# Machine-learning estimates for known or invented materials (not calculations)

Calculations on ordered Cs0.25Rb0.25K0.5Br (#10) with ML-r²SCAN+rVV10 shifted to the HSE06 gap yield a refractive index at 589 nm of 1.64.